Estimated by a model fitted to DFT

ML-estimated r²SCAN+rVV10 run on SrTl(110)/HfSi(001) interface finished: work of separation = 1.61 J/m2
ML-estimated r²SCAN+rVV10 run on Ti3O(0001)/SrCl2(111) interface (remark: this method failed a lab check: work of separation) finished: work of separation = 1.17 J/m2
ML-estimated r²SCAN+rVV10 run on I4/mmm Sr2TiO4(001) on Pnma SrSnO3(001) finished: work of separation = 0.94 J/m2
ML-estimated r²SCAN+rVV10 run on Sr(111) on NbC(001) (rock salt structure) (remark: this method has passed no lab check, and failed one on pairs that react) finished: work of separation = 1.44 J/m2
ML-estimated r²SCAN+rVV10 run on ZnO(10-10)/BiNbO4(110) interface finished: work of separation = 1.17 J/m2
ML-estimated r²SCAN+rVV10 run on Fm-3m LaSb(100) on Pnnm NiSb2(101) finished: work of separation = 1.24 J/m2
ML-estimated r²SCAN+rVV10 run on LiPd(0001)/hexagonal BN(0001) interface (remark: this method failed a lab check: work of separation) finished: work of separation = 0.56 J/m2
ML-estimated r²SCAN+rVV10 run on Zr(0001) on HfO2(110) (polar orthorhombic hafnia structure) (remark: this method failed a lab check: a work of adhesion's change between two substrates) finished: work of separation = 2.43 J/m2
ML-estimated r²SCAN+rVV10 run on W(110) in contact with calcium hexaboride-structured LaB6(111) (remark: this method has passed no lab check, and failed one on pairs that react) finished: work of separation = 3.39 J/m2
ML-estimated r²SCAN+rVV10 run on P63/mmc Ti(0001) on R-3m NaInSe2(10-11) (remark: this method failed a lab check: work of separation) finished: work of separation = 2.38 J/m2
ML-estimated r²SCAN+rVV10 run on Be(10-10)/SnO2(110) interface (remark: this method failed a lab check: work of separation) finished: work of separation = 2.05 J/m2
ML-estimated r²SCAN+rVV10 run on ScPt(111)/Ta(100) interface finished: work of separation = 3.97 J/m2
ML-estimated r²SCAN+rVV10 run on ScB12(100)/Bi(01-12) interface finished: work of separation = 1.18 J/m2
ML-estimated r²SCAN+rVV10 run on WB2(0001)/Na2S(111) interface (remark: this method failed a lab check: work of separation) finished: work of separation = 1.09 J/m2
ML-estimated r²SCAN+rVV10 run on YI3(0001)/PbF2(111) interface finished: work of separation = 0.28 J/m2
ML-estimated r²SCAN+rVV10 run on TiIr3(100)/GdInO3(10-10) interface (remark: this method failed a lab check: work of separation) finished: work of separation = 2.68 J/m2